Estimates, from a fitted model

# ML-estimated E_g [eV]; ML-estimated melting point [K]
Cs₂.₃Rb₀.₇Bi₂Br₉ | 2.62 843
BiAgO₂ | 2.15 1201
Ir₀.₆₁₆₄Rh₀.₀₅₃₆S₂ | 1.54 1440
S₀.₂Te₀.₈ | 0.67 639
Na0.12K0.88Ag2SbS4 | 2.21 889
cubic AgAuRb₂Br₆ [Fm3̄m] | 1.40 732
Ga₃Cd₂Sc₃Se₁₁ | 1.99 1246
Cs4Y2Co3Se6S20 | 1.63 855
ZrS₁.₉O₀.₁ | 1.84 1624
orthorhombic CdBaSiSe₄ [Ama2] | 3.05 1284
TbCo₀.₃Mn₀.₇O₃ | 1.40 1911
Ce₀.₅Sm₀.₅O₁.₉ | 3.21 2667
VZn₂Bi₀.₉₉Pr₀.₀₁O₆ | 2.45 1175
K₃Ti₂N₀.₀₈As₀.₉₂Se₁₁ | 1.36 832
In₄S₅Cl₂ | 2.45 1071
Zn₀.₈₉Mn₂.₁₁O₄ | 2.02 1770
CsAgN2O6 | 3.74 551
Li₄.₇₆Al₀.₂₄TeO₆ | 4.71 1377
SiSBr2 | 4.28 400
Fe₃InSr₄S₁₀ | 1.09 1389
MnCdGe₂N₄ | 2.17 1537
Ag₃DyCs₂Te₄ | 1.55 1203
RbGa2CuSe4 | 1.71 1109
Sr₃N₂ | 0.99 1527